Estimates from a network trained on simulations for possibly hypothetical materials.

triclinic Al$_{5}$Mg$_{6}$LiNa$_{2}$P$_{10}$ (P$\bar{1}$, #2)
functional: ML-r2SCAN shifted to the HSE06 gap
direct contribution to the absorption coefficient at 589 nm: 0.1 per μm

RbNa2Sr3Sb3Te3Se6 (P21/m)
functional: ML-r2SCAN+rVV10 shifted to the HSE06 gap
direct contribution to the absorption coefficient at 589 nm: 16.5 per μm

triclinic AlAgSiO$_{4}$ (P$\bar{1}$, #2)
functional: ML-r2SCAN shifted to the HSE06 gap
direct contribution to the absorption coefficient at 589 nm: 0.0 per μm

tetragonal RaSiAs$_{2}$O$_{8}$ (I$\bar{4}$m2, #119)
functional: ML-r2SCAN shifted to the HSE06 gap
direct contribution to the absorption coefficient at 589 nm: 0.0 per μm

orthorhombic Sc$_{3}$KF$_{10}$ (Pmma, #51)
functional: ML-r2SCAN shifted to the HSE06 gap
direct contribution to the absorption coefficient at 589 nm: 0.0 per μm

monoclinic Ta$_{2}$CrZn$_{2}$O$_{8}$ (C2/c, #15)
functional: ML-r2SCAN+U shifted to the HSE06 gap
direct contribution to the absorption coefficient at 589 nm: 0.3 per μm

LiP2O6 (C2/m)
functional: ML-r2SCAN shifted to the HSE06 gap
direct contribution to the absorption coefficient at 589 nm: 0.2 per μm

LiAlSbH (C2/m)
functional: ML-r2SCAN shifted to the HSE06 gap
direct contribution to the absorption coefficient at 589 nm: 0.1 per μm